Surrogate-model predictions

| formula | space group | system | method | migration barrier [eV] |
|---|---|---|---|---|
| BN | F-43m | Br migration by the vacancy mechanism, zinc-blende, on N's site, paired with a vacancy of N, charge +3 | ML-estimated r2SCAN | 7.18 |